However they are worded, all statements below give machine-learned estimates of the named method's results, not calculations or measurements. Some random noise has been added.

Note on an interstitial vanadium atom where Ni₂Si (Co2Si type) meets Ge (110) (remark: an idealized interface): segregation energy with surrogate r²SCAN is about -2.72 eV.
The best-site segregation energy for a single nitrogen interstitial at the plane of contact between Nb₃Pt and Si (001) (remark: an idealized interface), according to surrogate r²SCAN, is about -1.93 eV.
If you need the segregation energy (minimum dopant energy over interface sites minus its energy within the semiconductor) for carbon substituting for Si in the interfacial region of a-Y₀.₈Sr₀.₂O₁.₄/Si (001) (remark: an idealized interface; a learned potential made the glass), surrogate r²SCAN gives -1.39 eV.
Density functional theory with surrogate r²SCAN puts the energy of segregation (dopant at the optimal interface site minus dopant in the semiconductor) for the Li_i defect at the interface that Si (111) forms with WGe₂ (remark: an idealized interface) at -0.60 eV.
Surrogate r²SCAN predicts the solute segregation energy (energy with the dopant at its preferred interface site less that with it in the semiconductor) for the a-Zr₀.₈Sc₀.₂O₁.₉/Ge (001) interface with a single fluorine interstitial (remark: an idealized interface; a learned potential made the glass) to be -1.6 eV.
If surrogate r²SCAN is used for cobalt at an interstitial site in the interfacial region of Mo₃Ge (A15)/Si (001) (remark: an idealized interface), the resulting interface segregation energy (referenced to the dopant inside the semiconductor, negative if the best interface site attracts it) is -2.41 eV.
Method: surrogate r²SCAN; property: minimum segregation energy (interface minus semiconductor interior, at the most favourable site); structure: interstitial aluminum in the interfacial region of Zr₅Ge₃/Ge (110) (remark: an idealized interface); value: -2.1 eV.
Going by surrogate r²SCAN, the interface segregation energy for the TiAl₃ (D022)/Si (111) interface with a single scandium interstitial (remark: an idealized interface) should be about -2.2 eV.
Our surrogate r²SCAN estimate of the bulk-to-interface segregation energy for the aluminum-on-Si substitution at the boundary between Si (110) and a film of WNi₄ (remark: an idealized interface) is -1.3 eV.
Surrogate r²SCAN puts the dopant segregation energy (best interface site relative to the semiconductor interior, negative if the interface is preferred) for a single tungsten interstitial at the buried interface of TiAl₃ (D022)-covered Si (001) (remark: an idealized interface) at -2.7 eV.
The surrogate r²SCAN number for the energy of segregation (dopant at the optimal interface site minus dopant in the semiconductor) of one platinum atom in an interstitial position at the Be/Si (110) interface (remark: an idealized interface) is -3.34 eV.
Result for interstitial oxygen at the interface between ScZn and Si (001) (remark: an idealized interface), surrogate r²SCAN level, dopant segregation energy: about -1.7 eV.
The predicted dopant segregation energy (best interface site relative to the semiconductor interior, negative if the interface is preferred) for arsenic on a host lattice site at the Zr (hcp)/Ge (111) interface (remark: an idealized interface), using surrogate r²SCAN, is about -1.46 eV.
The surrogate r²SCAN prediction for the segregation energy of interstitial zinc at the interface that SiGe₃ (001) forms with a-Tm₀.₇Al₀.₃O₀.₉₁N₀.₃₉ (remark: an idealized interface; a learned potential made the glass) is about -4.0 eV.
The segregation energy obtained with surrogate r²SCAN for interstitial chlorine at the interface that Ge (110) forms with Mo₃Ge (remark: an idealized interface) is -2.7 eV.
